| crystal | space group | theory | result |
|---|---|---|---|
| Rb3NaRe2Te9 | P6_3/mmc | ML-HSE06 | high-frequency dielectric constant 8.7 |
| C18H8B2N4S4 | P-1 | ML-r2SCAN+rVV10 and HSE06 | high-frequency dielectric constant 4.30 |
| MnTcSnMoO8 | I-4 | ML-HSE06 | high-frequency dielectric constant 5.82 |
| CrSb2PuO6 | R3 | ML-HSE06 | high-frequency dielectric constant 5.11 |
| Al2Si2O7 | P-3 | ML-HSE06 | high-frequency dielectric constant 2.63 |
| BaPtS2 | Cmcm | ML-r2SCAN | high-frequency dielectric constant 6.85 |
| RuIrTaSe6 | Pmn21 | ML-r2SCAN and r2SCAN+rVV10 | high-frequency dielectric constant 14.6 |
| CaYO2(O2) | Cm | ML-HSE06, on the structure from r2SCAN | HSE06 electronic dielectric constant 3.30 |